Estimated by a model fitted to DFT

| formula | functional | remark | ideal work of separation (W$_{sep}$) [J/m²] |
|---|---|---|---|
| hexagonal NbN(10$\bar{1}$1)/tetragonal MgH$_2$(110) | ML-estimated r2SCAN+rVV10 | this method failed a lab check: work of separation | 2.19 |
| P21/m Pt6Si5(001) on R-3m Y2C(0001) | ML-estimated r2SCAN+rVV10 | - | 3.97 |
| Fm-3m Ca(110) on Pnnm RuSb2(101) | ML-estimated r2SCAN+rVV10 | this method failed a lab check: work of separation | 2.11 |
| cubic SrTe(100)/cubic Si(100) | ML-estimated r2SCAN+rVV10 | - | 0.66 |